Estimates for ideal, clean interfaces

Pt(110) [Fm-3m] on top of FeAs2(010) [Pnnm] / ML-r²SCAN+rVV10 (remark: this method failed a lab check: work of separation) / interface separation energy: 2.82 J/m^2
Nb5Se4(110) [I4/m] on top of Pb(100) [Fm-3m] / ML-r²SCAN+rVV10 / interface separation energy: 0.82 J/m^2
TiIr3(110) [Pm-3m] on top of AlGaN2(100) [Pmc21] [wurtzite (11-20)] / ML-r²SCAN+rVV10 (remark: this method failed a lab check: work of separation) / interface separation energy: 2.57 J/m^2
InNbO4(010) [P2/c] on top of Sr3P2O8(0001) [R-3m] / ML-r²SCAN+rVV10 / interface separation energy: 1.06 J/m^2
SrSn(111) [Cmcm] on top of NbAs(103) [I41md] / ML-r²SCAN+rVV10 / interface separation energy: 1.27 J/m^2
LaPd3(100) [Pm-3m] on top of Po(100) [Pm-3m] / ML-r²SCAN+rVV10 / interface separation energy: 1.88 J/m^2
Sr2Ru3O10(10-1) [C2/m] on top of Pd3B(001) [Pnma] / ML-r²SCAN+rVV10 / interface separation energy: 2.33 J/m^2
Nb5B6(010) [Cmmm] on top of Li3N(10-10) [P6/mmm] / ML-r²SCAN+rVV10 (remark: this method failed a lab check: work of separation) / interface separation energy: 2.39 J/m^2